Machine-learning estimates (not simulated directly):

Hf₂Zr₃SnO₁₂ (C2/m) / ML-DFT (r2SCAN) / electronic permittivity 4.55
Sr₂LuIrO₆ (P2₁/c) / ML-DFT (r2SCAN) / formation energy -2.61 eV/atom
Ir₄Si₅(001) (P2₁/m)/CaMg₂As₂(0001) (P3̄m1) stack / ML-r2SCAN+rVV10 (remark: this method failed a lab check) / work of separation 1.55 J/m²
Ti₂₅.₇Ba₆.₅Ga₄O₆₃.₈ glass / ML-r2SCAN+rVV10 (remark: a learned potential made the glass) / formation energy -3.24 eV/atom
RbAu₃Se₂ (P3̄m1), neutral Rb vacancy, at the Rb-rich extreme / ML-DFT (r2SCAN) / formation energy 3.70 eV
MoNi₉Ga₂ (P4/mmm) / ML-DFT (r2SCAN) / plasma frequency 2.14 eV
Pt(001) bonded to Li₂CO₃(001) / ML-r2SCAN+rVV10 (remark: this method failed a lab check) / work of separation 0.51 J/m²
VFe₄Pd₁₅(110) (P4/mmm) / ML-DFT (r2SCAN) / work function 4.53 eV
monolayer PtS2 on TiTe2 / ML-r2SCAN+rVV10 / unrelaxed work of separation 0.27 J/m²
SrCdInBi₂(1̄21) (P1̄) / an ML model of the study of adsorption in HSE06+D4 (starting from r2SCAN+rVV10's structures) / adsorption energy of S by HSE06+D4 -0.86 eV
Sr3B2S6 (P63cm) / ML-DFT (r2SCAN) / electronic permittivity 4.10
CsCdP3O9 (Pnma), Li on Cd's site / ML-hybrid DFT (HSE06) (remark: further charges may be stable) / transition level above valence band (0/-1) 0.79 eV